Machine-learning estimates for possibly hypothetical materials (not calculations).

ML-r2SCAN+rVV10 run on Pm-3m PrHg(110) on Fm-3m Na2O(111) finished: minimum atom–atom distance between film and substrate = 2.35 Å
ML-r2SCAN+rVV10 run on α-Ta(110) on B2 HoRh(100), fit 4 finished: minimum atom–atom distance between film and substrate = 2.52 Å
ML-r2SCAN+rVV10 run on rhombohedral KPrTe2(0001) on cubic titanium carbide (100) finished: minimum atom–atom distance between film and substrate = 2.98 Å
ML-r2SCAN+rVV10 run on triclinic HZO(001) [baddeleyite (001)] on monoclinic bismuth diselenide (100) finished: minimum atom–atom distance between film and substrate = 2.23 Å
ML-r2SCAN+rVV10 run on P4/mbm Mo3B2(201) on P-3m1 BaMg2Sb2(0001), fit 2 finished: minimum atom–atom distance between film and substrate = 2.34 Å
ML-r2SCAN+rVV10 run on hexagonal SrAg5(0001) on NaCl-type sodium hydride (100) finished: minimum atom–atom distance between film and substrate = 2.12 Å
ML-r2SCAN+rVV10 run on δ-Ni2Si(100) on trigonal BaMg2Bi2(0001) finished: minimum atom–atom distance between film and substrate = 2.50 Å
ML-r2SCAN+rVV10 run on cubic beryllium selenide (110) on half-Heusler VFeSb(110) finished: minimum atom–atom distance between film and substrate = 2.22 Å
ML-r2SCAN+rVV10 run on R-3 CrCl3(0001) on Pnma ZrGe(001), fit 2 finished: minimum atom–atom distance between film and substrate = 2.76 Å
ML-r2SCAN+rVV10 run on cubic gallium arsenide (110) on half-Heusler yttrium platinum antimonide (110) finished: minimum atom–atom distance between film and substrate = 2.51 Å
ML-r2SCAN+rVV10 run on fcc copper(100) on hexagonal tantalum diboride (10-11), fit 2 finished: minimum atom–atom distance between film and substrate = 2.05 Å
ML-r2SCAN+rVV10 run on cubic tin telluride (110) on CsCl-type NdHg(100), fit 4 finished: minimum atom–atom distance between film and substrate = 3.06 Å
ML-r2SCAN+rVV10 run on hexagonal lanthanum(0001) on tetragonal InGaSb2(001) [zincblende (100)] finished: minimum atom–atom distance between film and substrate = 3.03 Å
ML-r2SCAN+rVV10 run on rhombohedral KYS2(10-11) on tetragonal strontium hydride chloride (001) finished: minimum atom–atom distance between film and substrate = 2.85 Å
ML-r2SCAN+rVV10 run on tetragonal dimolybdenum boride (101) on cubic strontium titanate (110) finished: minimum atom–atom distance between film and substrate = 1.95 Å
ML-r2SCAN+rVV10 run on orthorhombic IrGe(001) on cubic sodium chloride (110) finished: minimum atom–atom distance between film and substrate = 2.64 Å
ML-r2SCAN+rVV10 run on orthorhombic TaVO5(010) on trigonal actinium oxide (0001) finished: minimum atom–atom distance between film and substrate = 1.84 Å
ML-r2SCAN+rVV10 run on monoclinic gallium(III) selenide (010) on rhombohedral RbLuS2(10-14), fit 3 finished: minimum atom–atom distance between film and substrate = 2.29 Å
ML-r2SCAN+rVV10 run on trigonal GST(0001) on cubic strontium titanate (110) finished: minimum atom–atom distance between film and substrate = 3.13 Å
ML-r2SCAN+rVV10 run on rhombohedral KTbS2(10-14) on monoclinic alumina(100) finished: minimum atom–atom distance between film and substrate = 2.53 Å
ML-r2SCAN+rVV10 run on β-Ta2N(0001) on hexagonal hafnium(0001) finished: minimum atom–atom distance between film and substrate = 2.69 Å
ML-r2SCAN+rVV10 run on silica(100) [P4_12_12] on tetragonal Sr4P2O(001) finished: minimum atom–atom distance between film and substrate = 2.17 Å
ML-r2SCAN+rVV10 run on perovskite lanthanum rhodate (100) on antifluorite beryllium carbide (111) finished: minimum atom–atom distance between film and substrate = 1.57 Å
ML-r2SCAN+rVV10 run on monoclinic bismuth vanadate (010) on tetragonal InGaAs2(100) [zincblende (110)] finished: minimum atom–atom distance between film and substrate = 2.05 Å